Surrogate-model predictions

P63/mmc Tc(10-11) on I4/mmm Bi2O2Te(103) | ML-r2SCAN+rVV10 (remark: this method failed a lab check: work of separation) | ideal work of separation 2.4 J/m²
cubic Ba3SnO(111)/fcc nickel(111) | ML-r2SCAN+rVV10 | ideal work of separation 2.5 J/m²
hafnium(0001) on top of alumina(01−12) (corundum type) | ML-r2SCAN+rVV10 (remark: this method failed a lab check: a work of adhesion's change between two substrates) | ideal work of separation 2.3 J/m²
Pm-3m FeCo(110) on Pnnm FeSe2(101) | ML-r2SCAN+rVV10 (remark: this method failed a lab check: work of separation) | ideal work of separation 2 J/m²